Machine-learning estimates, not calculations

formula; symmetry; system; theory; remark; result
baddeleyite-type HfO2; -; complex of Mn at a Hf site and W at a Hf site; ML-estimated HSE06; shallow levels aren't counted; ε(-2/-3) above the valence band maximum 5.06 eV
4H-SiC; P63mc; B at a site normally held by Si directly beside Cl occupying one Si site; estimated HSE06; shallow levels aren't counted; energy of the +1/0 transition above the valence band top 1.73 eV